# Neural-network predictions for known or invented materials

ML-r2SCAN and r2SCAN+rVV10 predicts that Ca3AsI3 (Pm-3m, #221) has a static ε_r of 10.0. ML-r2SCAN+rVV10 predicts that C13H14N2O2 (P-1, #2) has a hole effective mass m_p* of 8.4 m_e.